Calculated results with some random noise added

approximate r2SCAN predicts that interstitially diffusing Cr carrying total charge +3 in SnO2 in P42/mnm (rutile, unpaired electrons: 3) (remark: By the program's test, r2SCAN's top is a crossing of two electronic states, and not a smooth saddle) has a rate-limiting migration barrier (along [0 0 1]) of 1.53 eV.
approximate r2SCAN gives Cl migration by the interstitial mechanism in MgO in Fm-3m (rock-salt, charge +1) a diffusion barrier (in all three dimensions) of 1.81 eV.
approximate HSE06 predicts that vacancy-mediated Mg_Ti (V_Ti partner), q = -6 in TiO2 in P42/mnm (rutile) (remark: 1 of the search's elastic bands or relaxations gave no result, which could hide a lower path; The guest and the vacancy have formal charges of one sign, so they may repel, and be kept together only by the definition) has a migration barrier (in all three dimensions) of 1.99 eV.
approximate r2SCAN predicts that Si hopping via vacancies in AlN in P63mc (wurtzite, on Al's site, paired with a vacancy of Al, charge -2) has a migration barrier (within the (0 0 1) plane) of 3.28 eV.
approximate r2SCAN predicts that Sc-site Sn with an adjacent Sc vacancy with charge -2 in Sc2O3 in Ia-3 (bixbyite) has a rate-limiting migration barrier (in all three dimensions) of 2.4 eV.
approximate r2SCAN gives migration of interstitial Ge in SnO in P4/nmm (tetragonal, charge 0) an energy barrier for diffusion (excluding formation) (within the (0 0 1) plane) of 0.36 eV.
approximate r2SCAN gives Co-site Zn with an adjacent Co vacancy in CoSi2 in Fm-3m (fluorite-type) a migration barrier (in all three dimensions) of 3.57 eV.
approximate r2SCAN gives Ga_Si–V_Si pair in charge state -2 in SiC (3C, unpaired electrons: 3) (remark: The lowest form has the vacancy as far from the guest as the definition allows, so they may repel, and be kept together only by the definition; If the spin changes on the way, to 1 unpaired electrons, the barrier in r2SCAN could be as low as 3.69 eV; If the spin changes on the way, to 1 unpaired electrons, the barrier in HSE06 could be as low as 3.60 eV) a rate-limiting migration barrier (in all three dimensions) of 4.07 eV.
approximate r2SCAN predicts that Sn atom at an interstitial site, q = +4 in Al2O3 in R-3c (corundum) (remark: 1 of the search's elastic bands or relaxations gave no result, which could hide a lower path; In r2SCAN a form with the displaced host atom further from the guest, or the host further rearranged, lies up to 0.4 eV below the lowest compact form) has a migration enthalpy (in all three dimensions) of 3.47 eV.
approximate r2SCAN predicts that interstitial S diffusion in CdTe in F-43m (zinc-blende, charge 0) (remark: The final single points moved r2SCAN's barrier by +0.14 eV, so it depends on the k-points, or on which electronic state a run finds) has a diffusion barrier (in all three dimensions) of 0.11 eV.
approximate r2SCAN predicts that the +2 state of mobile interstitial Mg in HfZrO4 in Pc (ordered ferroelectric) has a diffusion barrier (along [1 0 0]) of 2.14 eV.
approximate r2SCAN gives Re(Co) diffusing via V(Co) in Co (hcp) a kinetic barrier to long-range diffusion (in all three dimensions) of 1.09 eV.